Estimates, from a fitted model

# ML-estimated static relative permittivity; ML-estimated E_g [eV]
Na1.58Ag0.42MoO4: 7.6, 3.43
Cs2CoSe2 (cesium cobalt selenide): 7.7, 2.14
Ba6Y3Sb3Se2O22: 15, 4.17
MnBaO2 (manganese barium oxide): 16, 2.55
BaS2O3: 9, 4.75
RbNdTa2O7: 42, 3.89
Ba4LuGa3O10 (barium lutetium gallium oxide): 14, 4.62
Ba2Nb2O7 (barium niobium oxide): 52, 3.80
CoSb2.4Si0.6: 30, 0.25
Al0.99Co0.01HO2: 8, 6.01
GePbWO6: 34, 3.56
AgTe3I12Br: 10, 1.27
ZnBiAsO5: 16, 3.32
Zr0.84Y0.16O1.943 [Fm-3m]: 29, 4.75
Rb2Pb(HO)6: 9, 3.32
Sr5P2Re2O15: 12, 1.47